Properties predicted by machine learning for possibly hypothetical materials:

We ran ML-r2SCAN on InPtSr (space group P4/nmm, #129) (remark: probably metallic, and in good metals electrons carry most of the heat) and found that its κ_L,min is 0.382 W m⁻¹ K⁻¹.

When Sn₅Rb₆I₆F₁₀ (space group C2/m, #12) is calculated with ML-r2SCAN+rVV10, the κ_L,min is 0.304 W m⁻¹ K⁻¹.

When Zn₅Pt₆Zr (space group Cmmm, #65) is calculated with ML-r2SCAN (remark: probably metallic, and in good metals electrons carry most of the heat), the κ_L,min is 0.809 W m⁻¹ K⁻¹.

We ran ML-r2SCAN on Au₂Sr₃Ge₄ (space group C2/m, #12) (remark: probably metallic, and in good metals electrons carry most of the heat) and found that its κ_L,min is 0.531 W m⁻¹ K⁻¹.

When TiCr₃GaO₈ (space group R3m, #160) is calculated with ML-r2SCAN, the κ_L,min is 1.89 W m⁻¹ K⁻¹.

When BaV4C4 (space group P-42m) is calculated with ML-r2SCAN (remark: probably metallic, and in good metals electrons carry most of the heat), the κ_L,min is 1.48 W m⁻¹ K⁻¹.

When Ag₂Mg₂SrGe₂ (space group R-3m, #166) is calculated with ML-r2SCAN (remark: probably metallic, and in good metals electrons carry most of the heat), the κ_L,min is 0.671 W m⁻¹ K⁻¹.

We ran ML-r2SCAN on Cu₃Co₉Fe₄ (space group P-1, #2) (remark: probably metallic, and in good metals electrons carry most of the heat) and found that its κ_L,min is 1.34 W m⁻¹ K⁻¹.

When BCo₃Al₂ (space group Cmmm, #65) is calculated with ML-r2SCAN (remark: probably metallic, and in good metals electrons carry most of the heat), the κ_L,min is 1.99 W m⁻¹ K⁻¹.

We ran ML-r2SCAN on Al₆Cs₃H₁₂Se₄Cl (space group P6₃mc, #186) and found that its κ_L,min is 0.537 W m⁻¹ K⁻¹.

We ran ML-r2SCAN on ZnPF₇ (space group Imma, #74) and found that its κ_L,min is 0.768 W m⁻¹ K⁻¹.

When Nb₂S (space group Pbcn, #60) is calculated with ML-r2SCAN (remark: probably metallic, and in good metals electrons carry most of the heat), the κ_L,min is 1.10 W m⁻¹ K⁻¹.

We ran ML-r2SCAN on scheelite-type ScLiF₄ and found that its κ_L,min is 1.52 W m⁻¹ K⁻¹.

When SrCdAsF (space group P4/nmm) is calculated with ML-r2SCAN, the κ_L,min is 0.616 W m⁻¹ K⁻¹.

We ran ML-r2SCAN on SrSbSeO₆ (space group I-42m, #121) and found that its κ_L,min is 0.99 W m⁻¹ K⁻¹.

When TlAlTh₃Ge₄C₂ (space group P6₃/mmc, #194) is calculated with ML-r2SCAN (remark: probably metallic, and in good metals electrons carry most of the heat), the κ_L,min is 0.655 W m⁻¹ K⁻¹.

When ScCa (space group P4/mbm, #127) is calculated with ML-r2SCAN (remark: probably metallic, and in good metals electrons carry most of the heat), the κ_L,min is 0.588 W m⁻¹ K⁻¹.

When CdPt₂U₂ (space group P4/mbm, #127) is calculated with ML-r2SCAN (remark: probably metallic, and in good metals electrons carry most of the heat), the κ_L,min is 0.454 W m⁻¹ K⁻¹.

When InAuSc (space group P6₃/mmc, #194) is calculated with ML-r2SCAN (remark: probably metallic, and in good metals electrons carry most of the heat), the κ_L,min is 0.590 W m⁻¹ K⁻¹.

We ran ML-r2SCAN on Hf₂Te₅ (space group P-3m1, #164) (remark: probably metallic, and in good metals electrons carry most of the heat) and found that its κ_L,min is 0.311 W m⁻¹ K⁻¹.

We ran ML-r2SCAN on La₂Ca₅O₈ (space group I4/mmm, #139) and found that its κ_L,min is 1.25 W m⁻¹ K⁻¹.

When Ni₄PdTi₅ (space group P4/mmm, #123) is calculated with ML-r2SCAN (remark: probably metallic, and in good metals electrons carry most of the heat), the κ_L,min is 1.08 W m⁻¹ K⁻¹.

We ran ML-r2SCAN on Pt₂Rh₂Co (space group R-3m, #166) (remark: probably metallic, and in good metals electrons carry most of the heat) and found that its κ_L,min is 1.00 W m⁻¹ K⁻¹.

We ran ML-r2SCAN on RuZrSc₂ (space group Fm-3m, #225) (remark: probably metallic, and in good metals electrons carry most of the heat) and found that its κ_L,min is 0.722 W m⁻¹ K⁻¹.